A (10-1) slab of monoclinic Hf2MnGa (P2_1/m, #11) was studied in ML-DFT-r2SCAN, where its DFT-r2SCAN adsorption energy of atomic hydrogen equals -0.91 eV.

Rb2CaH4(001) (I4/mmm)/BaAu2O4(112) (I4_1/a) was studied in ML-r²SCAN+rVV10 (remark: this method failed a lab check), where its ideal work of separation (W_sep) equals 1.33 J/m^2.

orthorhombic Al2Te2O (Pnma, #62) was studied in ML-r²SCAN+rVV10, where its formation energy per atom equals -1.29 eV per atom.

the nickel ditelluride (0001) (P-3m1)/copper tantalum selenide (110) (P-43m) interface was studied in ML-r²SCAN+rVV10 with HSE06 band edges (remark: this method failed a lab check), where its n-type barrier height equals 1.65 eV.